Estimates for ideal, clean interfaces

Within estimated r2SCAN+rVV10, P4/nmm InBi(001) on R-3m Ti5Al2C3(0001) is found to have a work of separation of 2.55 J/m².

Nb₂Se₃(101̄) on RuGe(110) was studied in estimated r2SCAN+rVV10 (remark: this method failed a lab check: work of separation), where its work of separation equals 0.78 J/m².

TiGe₂(010) on TaNi₂(110) was studied in estimated r2SCAN+rVV10, where its work of separation equals 3.29 J/m².

HoAs(100) on K₂MgH₄(001) was studied in estimated r2SCAN+rVV10 (remark: this method failed a lab check: work of separation), where its work of separation equals 0.64 J/m².

VB₂(101̄2) on Ni₃Sn₄(001) was studied in estimated r2SCAN+rVV10, where its work of separation equals 3.27 J/m².

Within estimated r2SCAN+rVV10, P4/mmm TiAl(001) on R-3m Ba3As2O8(0001) (remark: this method failed a lab check: work of separation) is found to have a work of separation of 0.36 J/m².

Within estimated r2SCAN+rVV10, Cr(111) on Be(0001) is found to have a work of separation of 3.35 J/m².

Within estimated r2SCAN+rVV10, Os(101̄0) on SrGa₄(112) is found to have a work of separation of 3.32 J/m².

Within estimated r2SCAN+rVV10, AgMg(110) on CaTiO3(001) (orthorhombic perovskite structure) (remark: this method failed a lab check: a work of adhesion's change between two substrates) is found to have a work of separation of 1.09 J/m².

Mo₅Si₃(101) on Hf(0001) was studied in estimated r2SCAN+rVV10, where its work of separation equals 4.47 J/m².

Pt(100) on CaZnF₄(001) was studied in estimated r2SCAN+rVV10 (remark: this method failed a lab check: work of separation), where its work of separation equals 0.54 J/m².

BaSnO₃(100) on Si(100) was studied in estimated r2SCAN+rVV10, where its work of separation equals 2.9 J/m².